Estimates from a network trained on simulations for real and hypothetical materials (not first-principles results).

| crystal | method | remark | static dielectric constant |
|---|---|---|---|
| a-Si0.59Mg0.24B0.09Ca0.08O1.13N0.34 | ML-DFT-r2SCAN | a learned potential made the glass | 7.16 |